Machine-learning estimates for known or invented materials (not calculations)

| compound | theory | remark | result |
|---|---|---|---|
| Pb0.5Ca0.5SnO3/Ca0.5Pb0.5Hf0.25Ge0.75O3 interface on a (001) La0.5Bi0.5Al0.5Sc0.5O3 substrate | an ML model of a dielectric-dependent hybrid with spin–orbit coupling | this method failed a lab check | valence band offset Ev(Ca0.5Pb0.5SnO3) − Ev(Ca0.5Pb0.5Hf0.25Ge0.75O3) -0.15 eV |
| β-AlGaO3/β-Ga0.5Al1.5O3 interface on a (001) β-Al0.5Ga1.5O3 substrate | an ML model of a dielectric-dependent hybrid with spin–orbit coupling | this method failed a lab check | valence band offset Ev(β-AlGaO3) − Ev(β-Al1.5Ga0.5O3) 0.17 eV |
| LaScO3/KTaO3 interface on a (001) KSbO3 substrate | an ML model of a dielectric-dependent hybrid with spin–orbit coupling | this method failed a lab check | valence band offset Ev(LaScO3) − Ev(KTaO3) 0.16 eV |
| SrSnO3/BaSn0.25Ti0.75O3 on SrTiO3(001) | an ML model of a dielectric-dependent hybrid with spin–orbit coupling | this method failed a lab check | valence band offset Ev(SrSnO3) − Ev(BaSn0.25Ti0.75O3) -0.75 eV |
| BiLuO3/CaHfO3 interface on a (001) PbSnO3 substrate | an ML model of a dielectric-dependent hybrid with spin–orbit coupling | this method failed a lab check | valence band offset Ev(BiLuO3) − Ev(CaHfO3) 1.31 eV |
| LaLuO3/LaScO3 interface on a (001) SrZr0.25Hf0.75O3 substrate | an ML model of a dielectric-dependent hybrid with spin–orbit coupling | this method failed a lab check | valence band offset Ev(LaLuO3) − Ev(LaScO3) 0.32 eV |
| SrSn0.25Ti0.75O3/KTa0.75Nb0.25O3 on Ba0.5Pb0.5TiO3(001) | an ML model of a dielectric-dependent hybrid with spin–orbit coupling | this method failed a lab check | valence band offset Ev(SrSn0.25Ti0.75O3) − Ev(KTa0.75Nb0.25O3) 0.12 eV |
| β-Ga1.5Al0.5O3/β-Ga0.75Al1.25O3 interface on a (001) β-AlGaO3 substrate | an ML model of a dielectric-dependent hybrid with spin–orbit coupling | this method failed a lab check | valence band offset Ev(β-Al0.5Ga1.5O3) − Ev(β-Al1.25Ga0.75O3) 0.20 eV |